Machine-learning estimates, not calculations

R3̄m PtCoO₂(0001)/I4₁/a BaWO₄(112) stack by estimated r2SCAN+rVV10 (remark: this method failed a lab check: work of separation) → work of separation 1.86 J/m²
P2₁/m Pt₆Si₅(001)/P6₃mc CuI(101̄0) stack by estimated r2SCAN+rVV10 (remark: this method failed a lab check: work of separation) → work of separation 1.2 J/m²
Fm-3m Au(110) on Fm-3m NaCl(100) by estimated r2SCAN+rVV10 (remark: this method failed a lab check: work of separation) → work of separation 0.46 J/m²
Fm3̄m Cu(100)/P3̄m1 CaI₂(0001) stack by estimated r2SCAN+rVV10 (remark: this method failed a lab check: work of separation) → work of separation 0.33 J/m²
Sr(001) on WSi-ended W5Si3(110) (W5Si3 structure) by estimated r2SCAN+rVV10 (remark: this method has passed no lab check, and failed one on pairs that react) → work of separation 1.94 J/m²
Ni(001)/TaN-terminated Ta₂N(101̄1) (ε-Fe2N type) interface by estimated r2SCAN+rVV10 (remark: this method has passed no lab check, and failed one on pairs that react) → work of separation 3.57 J/m²
I4/mmm TiAl3(001) on Pm-3m PdCu3(100) by estimated r2SCAN+rVV10 → work of separation 4.68 J/m²
F4̄3m CuI(110)/P4/nmm PbClF(001) stack by estimated r2SCAN+rVV10 → work of separation 0.22 J/m²
P3₁21 Se(101̄0)/Fm3̄m SrS(100) stack by estimated r2SCAN+rVV10 → work of separation 0.35 J/m²
Pm3̄m CsPbCl₃(110)/R3̄c Al₂O₃(011̄2) stack by estimated r2SCAN+rVV10 → work of separation 0.63 J/m²
P-3m1 TiS2(0001) on F-43m GaSb(110) by estimated r2SCAN+rVV10 → work of separation 0.37 J/m²
Al(111)/SrO(001) (rock salt type) interface by estimated r2SCAN+rVV10 (remark: this method failed a lab check: a work of adhesion's change between two substrates) → work of separation 0.99 J/m²
Cmcm TiSi₂(021)/Pm3̄m RuAl(110) stack by estimated r2SCAN+rVV10 → work of separation 4.01 J/m²
P3̄m1 Sb₂Te(0001)/P4/nmm CuMnAs(001) stack by estimated r2SCAN+rVV10 → work of separation 1.42 J/m²
Fm3̄m La(100)/P4/mbm RbAlF₄(100) stack by estimated r2SCAN+rVV10 (remark: this method failed a lab check: work of separation) → work of separation 0.63 J/m²
R3̄m KPrS₂(0001)/P4₂/mnm MgF₂(101) stack by estimated r2SCAN+rVV10 → work of separation 0.22 J/m²
Fm3̄m NiSi₂(111)/Im3̄m Cs(110) stack by estimated r2SCAN+rVV10 → work of separation 1 J/m²
Pnma TiSi(110)/Fm3̄m KI(100) stack by estimated r2SCAN+rVV10 (remark: this method failed a lab check: work of separation) → work of separation 0.54 J/m²
Im3̄m Li(110)/Cmcm NaAlF₄(010) stack by estimated r2SCAN+rVV10 (remark: this method failed a lab check: work of separation) → work of separation 0.35 J/m²
P4/mmm CoPt(101)/Fm3̄m ScB₁₂(111) stack by estimated r2SCAN+rVV10 → work of separation 4.97 J/m²
Fm3̄m HoS(100)/P6/mmm NbB₂(101̄1) stack by estimated r2SCAN+rVV10 → work of separation 1.67 J/m²
P2/c LuTaO₄(010)/R3̄m TlBiTe₂(0001) stack by estimated r2SCAN+rVV10 → work of separation 0.32 J/m²
Im3̄m Nb(111)/I4/mmm Ca₄As₂O(101) stack by estimated r2SCAN+rVV10 (remark: this method failed a lab check: work of separation) → work of separation 1.89 J/m²
Pnma SrNbO3(100) on Fm-3m Mg2Si(110) by estimated r2SCAN+rVV10 (remark: this method failed a lab check: work of separation) → work of separation 1.43 J/m²